Compound  Method  Remark  Effective work function [eV]
Mg3Hf/amorphous HfO2, interfacial oxygen 2 nm⁻²  ML-DFT-r2SCAN  a learned potential made the glass; this method failed a lab check  3.36